- Hf4C2SbS [P-6m2]: ML-r²SCAN unscreened plasma frequency 4.2 eV
- triclinic BaCsSi3As3Se3S4 [P-1]: ML-r²SCAN+rVV10 hole effective mass mp* 1.7 m0
- tetragonal Sr9O4Br10(100) slab [P4/n], from the bulk band edges: ML-r²SCAN+rVV10 ionization potential 5.7 eV
- triclinic Ru2Dy2Ca3Sr3O12 [P-1]: ML-r²SCAN and HSE06 static dielectric constant κ 17
- ZnTe (001)–VRh interface: ML-r²SCAN with HSE06 band edges (remark: this method failed a lab check) φBn 1.4 eV
- LaZr3Sc2Bi2 [R-3m], (01-12) surface: ML-r²SCAN electron work function 3.3 eV
- monoclinic MoSmO4F [P21/c], oxygen on the fluorine site (OF): ML-HSE (remark: further charges may be stable; 4f levels left out) (0/−) thermodynamic transition level above the valence band edge 2.3 eV
- Al–Si–O–N glass (24.3 at.% Al, 16.2 at.% Si, 40.4 at.% O and 19 at.% N): ML-r²SCAN+rVV10 (remark: a learned potential made the glass) density 3.0 g cm⁻³
- rhombohedral AuAs2Te2 [R-3m]: ML-r²SCAN+rVV10 incompressibility 58 GPa
- MgBeAl4Si2N8 [P-4m2]: ML-r²SCAN hole effective mass mp* 1.9 m0
- G-phase Ni16Zr6Ge7(110) slab: ML-RPBE Ead of H using RPBE -1.0 eV
- tetragonal BaRaF4 [I41/a], substitutional potassium on the radium site (KRa), under the most favorable growth conditions for the defect: ML-r²SCAN with HSE06 band edges (remark: further charges may be stable) defect formation energy at mid-gap -1.6 eV